compound & space group & theory & bulk modulus [GPa] \\
\hline
Cd4SiO6 & Cc & ML-r2SCAN+rVV10 & 104 \\
AgAlGaO$_{6}$Sb & Pna2$_{1}$, orthorhombic & ML-r2SCAN+rVV10 & 131 \\
Nb$_{4}$Pd$_{4}$V & I4/mmm, tetragonal & ML-r²SCAN & 191 \\
Al$_{6}$CoPd & P4/mmm, tetragonal & ML-r²SCAN & 122 \\
perovskite N$_{3}$TaTh & - & ML-r2SCAN+rVV10 & 268 \\
K6Pb2O5 & P-1 & ML-r²SCAN & 26 \\
Hf$_{6}$Ti$_{7}$ZnZr$_{18}$ & P4/mmm, tetragonal & ML-r²SCAN & 96 \\
Mg$_{3}$Sb$_{3}$Sc$_{10}$ & P$\bar{6}$2m, hexagonal & ML-r2SCAN+rVV10 & 67 \\
GdKS$_{8}$W$_{2}$ & C2/c, monoclinic & ML-r²SCAN & 24 \\
Ge$_{2}$Pd$_{6}$Pt & C2/m, monoclinic & ML-r²SCAN & 173 \\
Cd$_{6}$Co$_{3}$Rh$_{2}$Zr$_{4}$ & P$\bar{3}$m1, trigonal & ML-r²SCAN & 107 \\
Ca$_{2}$La$_{4}$MgNi & P1, triclinic & ML-r²SCAN & 25 \\